{"compound": "CuPd(110) on BeAl2O4(100) (olivine structure)", "method": "ML-r2SCAN+rVV10 with HSE06 band edges", "electron barrier [eV]": 5.52}
{"compound": "strontium lanthanum nickel germanide SrLaNi4Ge2", "space_group": "No. 187", "method": "ML-DFT-r2SCAN", "shear modulus [GPa]": 35.6}
{"compound": "Ra2(O2)H2", "space_group": "No. 2", "method": "ML-r2SCAN+rVV10", "formation energy [eV per atom]": -1.83}
{"compound": "ScBN2", "space_group": "No. 26", "system": "yttrium on the scandium site", "method": "ML-DD-RSH-CAM", "remark": "further charges may be stable", "transition level above valence band (0/-1) [eV]": 3.60}
{"compound": "ordered Cd0.25Zn0.75Se", "space_group": "No. 215", "system": "zinc-on-selenium antisite defect", "method": "ML-r2SCAN with HSE06 band edges", "remark": "further charges may be stable", "transition level above valence band (0/-1) [eV]": 2.08}
{"compound": "amorphous SiO2/HfO2 with an oxide layer of 75% Mo and 25% Lu", "method": "ML-DFT-r2SCAN", "remark": "a learned potential made the glass; this method failed a lab check; the HfO2 is largely crystalline", "threshold shift [V]": -0.166}
{"compound": "RuRh3 intermetallic", "space_group": "No. 139", "system": "(211) surface plane", "method": "ML-RPBE", "adsorption energy of H by RPBE [eV]": -0.44}
{"compound": "dysprosium thallium selenide Dy2TlSe5", "space_group": "No. 62", "system": "(001) surface plane", "method": "ML-r2SCAN+rVV10", "surface energy [J/m²]": 0.47}
{"compound": "BeTe(110)–AuSn interface", "method": "ML-DFT-r2SCAN", "interface energy [J/m²]": 0.70}
{"compound": "NaLuS2(0001) contacted by YPd3(111), coincidence cell 3", "method": "ML-r2SCAN+rVV10 with HSE06 band edges", "remark": "this method failed a lab check", "electron barrier [eV]": 1.63}
{"compound": "Zn0.3125Mg0.6875S0.9375Te0.0625/In0.125Al0.75Ga0.125P on GaAs(001)", "method": "ML-HSE06 with spin–orbit coupling", "remark": "this method failed a lab check", "electron barrier from the first layer into the second [eV]": -0.38}
{"compound": "amorphous Al25Si10.2B2.7O62", "method": "ML-r2SCAN with HSE06's shift", "remark": "a learned potential made the glass; this method failed a lab check", "predicted Tauc gap [eV]": 6.07}
{"compound": "(111)-oriented cubic Zn3N2 surface", "method": "ML-DFT-r2SCAN", "surface energy [J/m²]": 0.95}
{"compound": "WPt5Cu4 intermetallic", "space_group": "No. 123", "method": "ML-DFT-r2SCAN", "predicted band gap [eV]": 0.00}
{"compound": "NbCo intermetallic", "space_group": "No. 221", "system": "(110) surface plane", "method": "ML-DFT-r2SCAN", "work function [eV]": 4.27}
{"compound": "Mg2ThTi2CN4", "space_group": "No. 71", "method": "ML-DFT-r2SCAN", "bulk modulus [GPa]": 187}
{"compound": "Sc3Zr2PbSi8Bi", "space_group": "P3m1", "method": "ML-DFT-r2SCAN", "predicted band gap [eV]": 0.00}
{"compound": "lanthanum gallium germanide La3Ga2Ge2", "space_group": "No. 160", "method": "ML-DFT-r2SCAN", "predicted band gap [eV]": 0.00}
{"compound": "amorphous germanium-phosphorus-tellurium-sulfur (21 at.% Ge, 17 at.% P, 34 at.% Te and 28 at.% S)", "method": "ML-r2SCAN with HSE06's shift", "remark": "a learned potential made the glass; this method failed a lab check", "predicted Tauc gap [eV]": 0.84}
{"compound": "Sb3Ru on amorphous Al2O3", "method": "ML-DFT-r2SCAN", "remark": "a learned potential made the glass", "unrelaxed work of separation [J/m²]": 0.16}
{"compound": "Mg6Cd6Pb12BiP23", "space_group": "No. 1", "method": "ML-DFT-r2SCAN", "electronic permittivity by r2SCAN": 13.4}
{"compound": "Nb5Zn15Si9Ge3", "space_group": "No. 143", "method": "ML-DFT-PBEsol", "resistivity at 300 K [μΩ cm]": 40.7}
{"compound": "KMo2(PO4)3", "space_group": "No. 60", "method": "ML-r2SCAN+U", "formation energy [eV per atom]": -2.38}
{"compound": "La2Ni intermetallic", "space_group": "No. 47", "method": "ML-DFT-r2SCAN", "plasma frequency [eV]": 3.10}
{"compound": "amorphous La68Fe32 oxynitride with 31% N", "method": "ML-r2SCAN with HSE06's shift", "remark": "a learned potential made the glass; this method failed a lab check", "predicted Tauc gap [eV]": 3.15}
{"compound": "amorphous SiO2/HfO2 gate stack with 75% Ga–25% Sr oxide dipole layer", "method": "ML-DFT-r2SCAN", "remark": "a learned potential made the glass; this method failed a lab check; the HfO2 is largely crystalline", "threshold shift [V]": -0.316}
{"compound": "ZrIr2 on 6H-SiC(000-1)", "method": "ML-r2SCAN with HSE06 band edges", "remark": "this method failed a lab check", "electron barrier [eV]": 0.98}
{"compound": "hafnium gold aluminum carbide Hf4AuAlC2", "space_group": "No. 187", "system": "(20-23) surface plane", "method": "ML-DFT-r2SCAN", "surface energy [J/m²]": 2.00}
{"compound": "Ag2SeO4(001)/K2HgO2(001) stack", "method": "ML-r2SCAN+rVV10 with HSE06 band edges", "valence offset (film less substrate) [eV]": -0.88}
{"compound": "Ni3Be on amorphous Al2O3 with 7 O/nm² between them", "method": "ML-DFT-r2SCAN", "remark": "a learned potential made the glass; this method failed a lab check", "effective work function [eV]": 5.66}
{"compound": "1L-GaSe on a TiTe2 electrode", "method": "ML-r2SCAN+rVV10", "unrelaxed work of separation [J/m²]": 0.25}
{"compound": "Dy4CuAg intermetallic", "space_group": "No. 123", "method": "ML-DFT-r2SCAN", "plasma frequency [eV]": 3.23}